Estimated by a model fitted to DFT

ML-estimated r2SCAN+rVV10 gives a film of MgMoN2(0001) on NaNO3(0001) a work of separation of 1.85 J/m².